compound, space group, case, functional, remark, E(0/1−) - E_VBM [eV]
monoclinic SiIrSe, P2_1, point defect V_Se, ML-DD-RSH-CAM, further charges may be stable, 1.06
CdGeN2, Pna21, Bi on Ge's site, ML-r²SCAN with HSE06 band edges, further charges may be stable, 2.11